Rough figures, taken from calculations and perturbed at random.

Approximate HSE06 + spin-orbit coupling | an InAs1−xSbx (x = 0.625)/InxAl1−xSb (x = 0.625) heterostructure, strained to InAs0.375Sb0.625 (001) (remark: a layer has next to no gap) | conduction-band edge of In0.625Al0.375Sb above that of InAs0.375Sb0.625 | about 0.87 eV
System: Hg0.0625Zn0.9375Se/Zn0.875Mg0.125Se on GaAs(110); functional: approximate HSE06 + spin-orbit coupling; conduction-band edge of Zn0.875Mg0.125Se above that of Hg0.0625Zn0.9375Se: about 0.2 eV.
In the case of Zn0.875Cd0.125Se/ZnS0.5Te0.5 on GaAs(001), the conduction-band edge of ZnS0.5Te0.5 above that of Zn0.875Cd0.125Se from approximate HSE06 + spin-orbit coupling is about 0.50 eV.
Using approximate dielectric-dependent hybrid + spin-orbit coupling, we find that the conduction-band edge of Y0.5Bi0.5ScO3 above that of KNbO3 for a KNbO3/YxBi1−xScO3 (x = 0.5) heterostructure, strained to KTaO3 (001) (remark: this method failed a lab check: barrier for electrons) is 1.92 eV.
We consider a GaAs1−xPx (x = 0.3125)/In0.25Ga0.75As0.5625P0.4375 heterostructure, strained to GaAs (001), for which the approximate HSE06 + spin-orbit coupling conduction-band edge of In0.25Ga0.75As0.5625P0.4375 above that of GaAs0.6875P0.3125 is about 0.0 eV.
The table lists the approximate HSE06 + spin-orbit coupling conduction-band edge of In0.6875Al0.3125As0.875Sb0.125 above that of GaSb for a GaSb/In0.6875Al0.3125As0.875Sb0.125 heterostructure, strained to GaSb (001) as about -0.40 eV.
